Estimated by a model fitted to DFT

Crystal & Method & Remark & Result \\
\hline
Y (0001) in contact with VSi-ended V3Si (001) (A15 structure) & ML-r2SCAN+rVV10 & this method has passed no lab check, and failed one on pairs that react & work of interfacial separation per unit area 3.31 J/m2 \\
orthorhombic YSi (001)/orthorhombic NiGe (101) interface & ML-r2SCAN+rVV10 & - & interface separation energy 2.46 J/m2 \\
rhombohedral PdCoO2 (0001)/rhombohedral SrSn2As2 (0001) interface & ML-r2SCAN+rVV10 & - & interface separation energy 2.48 J/m2 \\
Pt3Sn(111) on ReB2(11−20) (rhenium diboride structure) & ML-r2SCAN+rVV10 & this method has passed no lab check, and failed one on pairs that react & work of interfacial separation per unit area 3.91 J/m2 \\
TaN (10-11) [P-6m2]/half-Heusler YPtSb (110) interface & ML-r2SCAN+rVV10 & this method failed a lab check: work of separation & interface separation energy 3.05 J/m2 \\
α-Al (110)/cubic YZn (100) interface & ML-r2SCAN+rVV10 & - & interface separation energy 2.53 J/m2 \\
hexagonal Nb2GaC (0001)/fcc Pt (100) interface & ML-r2SCAN+rVV10 & - & interface separation energy 6.48 J/m2 \\
R32 Ni3S2(10-11) on I-42m Cu2CdGeTe4(001) & ML-r2SCAN+rVV10 & this method failed a lab check: work of separation & interface separation energy 0.64 J/m2 \\
P63/mmc Hf(10-11) on P6/mmm LaGa2(0001) & ML-r2SCAN+rVV10 & - & interface separation energy 3.18 J/m2 \\
rhombohedral TlSbTe2 (0001)/cubic CuI (111)B interface & ML-r2SCAN+rVV10 & - & interface separation energy 0.25 J/m2 \\
body-centered tetragonal In (101)/orthorhombic CsCuO (110) interface & ML-r2SCAN+rVV10 & this method failed a lab check: work of separation & interface separation energy 0.34 J/m2 \\
B2 VTc (100)/cubic Sc3InN (110) interface & ML-r2SCAN+rVV10 & - & interface separation energy 2.92 J/m2 \\
Cd(0001) on WO2(100) (tugarinovite structure) & ML-r2SCAN+rVV10 & this method has passed no lab check, and failed one on pairs that react & work of interfacial separation per unit area 0.77 J/m2 \\
cubic RuAl (111)/trigonal HfS2 (0001) interface & ML-r2SCAN+rVV10 & this method failed a lab check: work of separation & interface separation energy 1.82 J/m2 \\
Pm-3m YbPd(110) on P-3m1 CaMg2Sb2(10-11) & ML-r2SCAN+rVV10 & this method failed a lab check: work of separation & interface separation energy 1.1 J/m2 \\
La(111) on Si-ended RuSi(111) (caesium chloride structure) & ML-r2SCAN+rVV10 & this method has passed no lab check, and failed one on pairs that react & work of interfacial separation per unit area 3.38 J/m2 \\